These calculated values have been blurred a little, so none is exact

{"formula": "B3 AlAs", "case": "pair made of a carbon-on-arsenic substitution and a tellurium-on-arsenic substitution (CAs–TeAs)", "xc": "approximate HSE", "pairing energy (energy released on pairing) for Fermi level at the conduction band minimum [eV]": 0.88}
{"formula": "hexagonal GaN", "case": "pair made of a sulfur-on-nitrogen substitution and a tin-on-gallium substitution (SN–SnGa)", "xc": "approximate HSE", "pairing energy (energy released on pairing) for Fermi level in the middle of the gap [eV]": -0.84}
{"formula": "wurtzite ZnO", "sg": "No. 186", "case": "pair made of a sulfur-on-oxygen substitution and a vacancy on the zinc sublattice (SO–VZn)", "xc": "approximate HSE", "remark": "S_O–v_Zn(+4) can rearrange into a lower defect; S_O–v_Zn(+4) may not be converged; S_O–v_Zn can rearrange into a lower defect", "transition level ε(+4/+1) measured from the VBM [eV]": 1.33}
{"formula": "diamond cubic Si", "sg": "No. 227", "case": "tellurium-vacancy complex (TeSi–VSi)", "xc": "approximate HSE", "pairing energy (energy released on pairing) for neutral pair from neutral constituents [eV]": 3.53}